crystal  symmetry  system  functional  surface energy [J/m²]
Sr2Ga3Sn  P3m1  (11-20) surface  ML-r2SCAN meta-GGA  0.79
Mn5CuSn4  P4/mmm  (103) surface  ML-r2SCAN meta-GGA  0.89
AlGeAsS4  R-3  (11-23) surface  ML-r2SCAN+rVV10  0.33
Hf3ScC2(10-12) surface  P6_3/mmc  -  ML-r2SCAN meta-GGA  1.99
Ca2BiTaO6(10-10) surface  R3  -  ML-r2SCAN meta-GGA  0.94
RaCaFeTaO6(010) surface  P2_1  -  ML-r2SCAN meta-GGA  1.07
Sr2CdSnIrO12(001) surface  P4/nmm  -  ML-r2SCAN meta-GGA  0.41
Y5BSe4(130) surface  I4/m  -  ML-r2SCAN meta-GGA  0.70